# Learned estimates of DFT results for real and hypothetical materials (not first-principles results)

ML-r2SCAN+rVV10 run on a-(Nb2O5)0.429(TiO2)0.571 (remark: a learned potential made the glass) finished: energy of formation from the elements = -3.0 eV/atom
ML-r2SCAN+rVV10 run on amorphous Zr43La29Nb28 oxide (remark: a learned potential made the glass) finished: energy of formation from the elements = -3.5 eV/atom
ML-r2SCAN+rVV10 run on a-N43Si33H24 (2.331 g/cc) (remark: a learned potential made the glass) finished: energy of formation from the elements = -0.8 eV/atom
ML-r2SCAN+rVV10 run on a-(La2O3)0.584(Bi2O3)0.133(SnO2)0.23(Na2O)0.053 (remark: a learned potential made the glass) finished: energy of formation from the elements = -3.0 eV/atom
ML-r2SCAN+rVV10 run on a-Zn0.73Zr0.27O1.18N0.06 (remark: a learned potential made the glass) finished: energy of formation from the elements = -2.2 eV/atom
ML-r2SCAN+rVV10 run on a-(SiO2)0.641(Al2O3)0.179(Y2O3)0.103(TiO2)0.077 (remark: a learned potential made the glass) finished: energy of formation from the elements = -3.2 eV/atom
ML-r²SCAN run on Fe66Pb10B24 metallic glass (at.%) (remark: a learned potential made the glass) finished: energy of formation from the elements = 0.1 eV/atom
ML-r2SCAN+rVV10 run on a-W28Ge47Se25 (at.%) (remark: a learned potential made the glass) finished: energy of formation from the elements = 0.0 eV/atom
ML-r2SCAN+rVV10 run on amorphous Ba48Ti41B11 oxide (remark: a learned potential made the glass) finished: energy of formation from the elements = -3.3 eV/atom
ML-r2SCAN+rVV10 run on a-(TiO2)0.469(MgO)0.389(Al2O3)0.143 (remark: a learned potential made the glass) finished: energy of formation from the elements = -3.2 eV/atom
ML-r2SCAN+rVV10 run on amorphous Te56Ni34Ti10 oxide (remark: a learned potential made the glass) finished: energy of formation from the elements = -1.5 eV/atom
ML-r²SCAN run on amorphous Fe74B18Nb8 (remark: a learned potential made the glass) finished: energy of formation from the elements = 0.0 eV/atom
ML-r2SCAN+rVV10 run on a-Al0.93Nb0.07O0.63N0.63 (remark: a learned potential made the glass) finished: energy of formation from the elements = -2.2 eV/atom
ML-r2SCAN+rVV10 run on amorphous Bi44Al35Hf21 oxynitride with 50% N (remark: a learned potential made the glass) finished: energy of formation from the elements = -1.7 eV/atom
ML-r2SCAN+rVV10 run on a-Al0.33La0.28Y0.28Sr0.11O0.36N0.73 (remark: a learned potential made the glass) finished: energy of formation from the elements = -2.1 eV/atom
ML-r2SCAN+rVV10 run on a-(Ga2O3)0.303(SnO2)0.4(GeO2)0.221(Ta2O5)0.076 (remark: a learned potential made the glass) finished: energy of formation from the elements = -2.0 eV/atom
ML-r2SCAN+rVV10 run on a-Zn28C72 (at.%, 3.347 g/cc) (remark: a learned potential made the glass) finished: energy of formation from the elements = 0.5 eV/atom
ML-r²SCAN run on W57Zr18B25 metallic glass (at.%) (remark: a learned potential made the glass) finished: energy of formation from the elements = 0.1 eV/atom
ML-r2SCAN+rVV10 run on amorphous As55Ge15Te30 (remark: a learned potential made the glass) finished: energy of formation from the elements = 0.1 eV/atom
ML-r2SCAN+rVV10 run on a-(HfO2)0.726(La2O3)0.14(Lu2O3)0.134 (remark: a learned potential made the glass) finished: energy of formation from the elements = -3.8 eV/atom
ML-r2SCAN+rVV10 run on amorphous Hf39N38Al20La3 oxynitride with 47% N (remark: a learned potential made the glass) finished: energy of formation from the elements = -2.2 eV/atom
ML-r²SCAN run on Fe74P26 metallic glass (at.%) (remark: a learned potential made the glass) finished: energy of formation from the elements = -0.2 eV/atom
ML-r2SCAN+rVV10 run on a-(ZnO)0.515(Ga2O3)0.198(SnO2)0.287 (remark: a learned potential made the glass) finished: energy of formation from the elements = -1.8 eV/atom
ML-r2SCAN+rVV10 run on a-(Ga2O3)0.234(Na2O)0.218(SnO2)0.387(In2O3)0.161 (remark: a learned potential made the glass) finished: energy of formation from the elements = -1.9 eV/atom
ML-r2SCAN+rVV10 run on amorphous Hf69Si16Ti15 oxide (remark: a learned potential made the glass) finished: energy of formation from the elements = -3.5 eV/atom
ML-r2SCAN+rVV10 run on a-ZrO1.11N0.6 (remark: a learned potential made the glass) finished: energy of formation from the elements = -2.9 eV/atom
ML-r2SCAN+rVV10 run on amorphous P11Te31Se42S16 (remark: a learned potential made the glass) finished: energy of formation from the elements = 0.1 eV/atom
ML-r2SCAN+rVV10 run on amorphous Si62N32O6 at 2.788 g/cm³ (remark: a learned potential made the glass) finished: energy of formation from the elements = -0.7 eV/atom
ML-r2SCAN+rVV10 run on a-Ge8Se47S45 (at.%) (remark: a learned potential made the glass) finished: energy of formation from the elements = 0.0 eV/atom
ML-r2SCAN+rVV10 run on a-(Nb2O5)0.654(K2O)0.144(P2O5)0.125(GeO2)0.077 (remark: a learned potential made the glass) finished: energy of formation from the elements = -2.7 eV/atom
ML-r2SCAN+rVV10 run on amorphous Bi64Nb36 oxide (remark: a learned potential made the glass) finished: energy of formation from the elements = -2.0 eV/atom
ML-r2SCAN+rVV10 run on a-La2O3–Na2O (94 mol% La2O3, 6 mol% Na2O) (remark: a learned potential made the glass) finished: energy of formation from the elements = -3.6 eV/atom